Estimates for ideal, clean interfaces

ZrGe(010)/W2C(010) interface
functional: ML-r²SCAN+rVV10
work of separation: 4.2 J/m²

P21/c Pt5Se4(001) on P63mc ZnO(0001)A
functional: ML-r²SCAN+rVV10
remark: this method failed a lab check: work of separation
work of separation: 0.9 J/m²

P-4m2 HgCdTe2(100) [zincblende (110)] on Pm-3m KMgF3(110)
functional: ML-r²SCAN+rVV10
work of separation: 0.3 J/m²

Th(100)/BeS(100) interface
functional: ML-r²SCAN+rVV10
remark: this method failed a lab check: work of separation
work of separation: 1.8 J/m²

TiC(100)/Cu3NbSe4(100) interface
functional: ML-r²SCAN+rVV10
remark: this method failed a lab check: work of separation
work of separation: 0.9 J/m²

LiOH(001)/RbErO2(0001) interface
functional: ML-r²SCAN+rVV10
work of separation: 0.2 J/m²

TiSe(10-10)/rhombohedral InSe(0001) interface
functional: ML-r²SCAN+rVV10
remark: this method failed a lab check: work of separation
work of separation: 0.2 J/m²

NaYS2(10-14)/Sr2Ta2O7(010) interface
functional: ML-r²SCAN+rVV10
work of separation: 0.9 J/m²